NbB(001) (Cmcm) on top of Ba3GeO(010) (Pnma) was studied in ML-r²SCAN+rVV10 with HSE06 band edges (remark: this method failed a lab check), where its p-type Schottky barrier height equals 0.0 eV.
Within ML-r²SCAN+rVV10 with HSE06 band edges, Ta(110) (Im-3m) on top of AlN(11-20) (P63mc), lattice match 2 (remark: this method failed a lab check) is found to have a p-type Schottky barrier height of 3.4 eV.
Within ML-r²SCAN+rVV10 with HSE06 band edges, Ti(0001) (P63/mmc) on top of Cu2CdGeTe4(001) (I-42m) (remark: this method failed a lab check) is found to have a p-type Schottky barrier height of 0.2 eV.
LuPd(110) (Pm-3m) on top of Ba3MgNb2O9(01-11) (P-3m1) was studied in ML-r²SCAN+rVV10 with HSE06 band edges (remark: this method failed a lab check), where its p-type Schottky barrier height equals 4.0 eV.
ScS(100) (Fm-3m) on top of ThOS(001) (P4/nmm), lattice match 2 was studied in ML-r²SCAN+rVV10 with HSE06 band edges (remark: this method failed a lab check), where its p-type Schottky barrier height equals 2.2 eV.
TaAs2(20-1) (C2/m) on top of GeO2(110) (P42/mnm) was studied in ML-r²SCAN+rVV10 with HSE06 band edges (remark: this method failed a lab check), where its p-type Schottky barrier height equals 3.4 eV.
In(101) (I4/mmm) on top of BaCu2Se2(100) (Pnma) was studied in ML-r²SCAN+rVV10 with HSE06 band edges (remark: this method failed a lab check), where its p-type Schottky barrier height equals 0.8 eV.
P63/mmc ZrNi3(10-10) on Pnma CaTiO3(010) was studied in ML-r²SCAN+rVV10 with HSE06 band edges (remark: this method failed a lab check), where its p-type Schottky barrier height equals 3.6 eV.
Within ML-r²SCAN+rVV10 with HSE06 band edges, Pmmn RuB2(100) on Pnma BaBr2(001) (remark: this method failed a lab check) is found to have a p-type Schottky barrier height of 3.0 eV.
Within ML-r²SCAN+rVV10 with HSE06 band edges, YGa2(0001) (P6/mmm) on top of GaN(11-20) (P63mc) (remark: this method failed a lab check) is found to have a p-type Schottky barrier height of 2.3 eV.
P63/mmc La(0001) on Cmce BaB2Se6(001) was studied in ML-r²SCAN+rVV10 with HSE06 band edges (remark: this method failed a lab check), where its p-type Schottky barrier height equals 1.8 eV.
Within ML-r²SCAN+rVV10 with HSE06 band edges, Fd-3m TiW(111) [bcc (111)] on R-3m MgCN2(01-12) (remark: this method failed a lab check) is found to have a p-type Schottky barrier height of 3.4 eV.
Pt(111) (Fm-3m) on top of La2SiO5(010) (P21/c) was studied in ML-r²SCAN+rVV10 with HSE06 band edges (remark: this method failed a lab check), where its p-type Schottky barrier height equals 2.6 eV.
Pt2B(0001) (P63/mmc) on top of Ag2BaSnSe4(010) (I222) was studied in ML-r²SCAN+rVV10 with HSE06 band edges (remark: this method failed a lab check), where its p-type Schottky barrier height equals 0.0 eV.
Within ML-r²SCAN+rVV10 with HSE06 band edges, PtGe2(010) (Pnnm) on top of Ge(100) (Fd-3m) (remark: this method failed a lab check) is found to have a p-type Schottky barrier height of -0.1 eV.
Within ML-r²SCAN+rVV10 with HSE06 band edges, Ag2F(01-11) (P-3m1) on top of AlAs(110) (F-43m) (remark: this method failed a lab check) is found to have a p-type Schottky barrier height of 0.7 eV.
Within ML-r²SCAN+rVV10 with HSE06 band edges, HfC(100) (Fm-3m) on top of RbTbSe2(0001) (R-3m) (remark: this method failed a lab check; 4f levels left out) is found to have a p-type Schottky barrier height of -0.1 eV.
Within ML-r²SCAN+rVV10 with HSE06 band edges, PdCoO2(0001) (R-3m) on top of K3Sb(10-10) (P63/mmc), lattice match 4 (remark: this method failed a lab check) is found to have a p-type Schottky barrier height of 0.8 eV.
Pm-3m PdCu3(111) on Fd-3m ZnGa2O4(100) was studied in ML-r²SCAN+rVV10 with HSE06 band edges (remark: this method failed a lab check), where its p-type Schottky barrier height equals 3.5 eV.
V3B4(110) (Immm) on top of Ge(111) (Fd-3m) was studied in ML-r²SCAN+rVV10 with HSE06 band edges (remark: this method failed a lab check), where its p-type Schottky barrier height equals 0.1 eV.
Ti(0001) (P63/mmc) on top of Sb2Se3(100) (Pnma) was studied in ML-r²SCAN+rVV10 with HSE06 band edges (remark: this method failed a lab check), where its p-type Schottky barrier height equals 0.8 eV.
WN(10-10) (P-6m2) on top of Si3Ge(112) (P-4m2) [diamond structure (110)] was studied in ML-r²SCAN+rVV10 with HSE06 band edges (remark: this method failed a lab check), where its p-type Schottky barrier height equals 0.5 eV.
Within ML-r²SCAN+rVV10 with HSE06 band edges, ScGe2(010) (Cmcm) on top of PdSe(110) (P42/mbc) (remark: this method failed a lab check) is found to have a p-type Schottky barrier height of 0.8 eV.
P63mc MoN(10-10) on Pcca BiGaO3(001) was studied in ML-r²SCAN+rVV10 with HSE06 band edges (remark: this method failed a lab check), where its p-type Schottky barrier height equals 2.3 eV.